{"compound": "Zr₂Mo₄Ga₃C₃", "space_group": "C2/c", "method": "ML-r²SCAN", "spin polarization P of the electric current [%]": 1}
{"compound": "Au₉Zn₂Al", "space_group": "P4/mmm", "method": "ML-r²SCAN", "minimum unscreened plasma frequency [eV]": 7.22}
{"compound": "CuAu-type NbIr(101)/hexagonal MoS₂(0001) interface", "method": "ML-r2SCAN+rVV10 with HSE06 band edges", "remark": "this method failed a lab check", "φBp [eV]": 0.88}
{"compound": "Sc₃CaNi₈", "space_group": "R3m", "method": "ML-r²SCAN", "elastic stiffness C33 [GPa]": 231}
{"compound": "RbTlInGaSe4", "space_group": "Cc", "method": "ML-HSE06", "electronic polarizability αe [Å³ per formula unit]": 34.7}
{"compound": "Pt5Zn3", "space_group": "Cmmm", "method": "ML-r²SCAN", "Fermi-level density of states [per eV per atom]": 0.505}
{"compound": "SeO₃", "space_group": "C2/m", "system": "(301̄) surface", "method": "ML-r2SCAN+rVV10", "predicted electronic band gap of the surface [eV]": 3.05}
{"compound": "Zr₂Zn", "space_group": "P3̄m1", "method": "ML-r²SCAN", "Fermi-level density of states [per eV per atom]": 0.77}
{"compound": "Ti₃Pd₅ contact on AlGaSb₂(110)", "method": "ML-r2SCAN with HSE06 band edges", "remark": "this method failed a lab check", "φBp [eV]": 0.42}
{"compound": "Ba7Th(BO3)6", "space_group": "R-3", "method": "ML-r2SCAN shifted to the HSE06 gap", "direct optical absorption onset E_onset at 10 μm⁻¹ [eV]": 6.88}
{"compound": "In₂Fe₅Sb₃Te₆O₈", "space_group": "P2/m", "method": "ML-r²SCAN", "maximum magnetic moment on an individual atom [μ_B]": 3.36}
{"compound": "A-type Tb₂O₃", "system": "(0001) surface", "method": "ML-r²SCAN", "remark": "4f levels left out", "predicted electronic band gap of the surface [eV]": 4.58}